ML estimates for real and hypothetical materials (not calculations)

| Crystal | Theory | Remark | Electron barrier [eV] |
|---|---|---|---|
| hexagonal Hf3Al3C5 (0001)/orthorhombic MoO3 (100) stack | ML-r2SCAN+rVV10 with HSE06 band edges | this method failed a lab check | 0.27 |
| Pm-3m SrTl(100) on P63mc CdS(10-10) | ML-r2SCAN+rVV10 with HSE06 band edges | this method failed a lab check | -0.07 |